V$_2$O$_3$(SO$_4$)$_2$ [P2$_1$/c, no. 14] was studied in ML-r²SCAN, where its m$_h$* equals 10.6 m₀.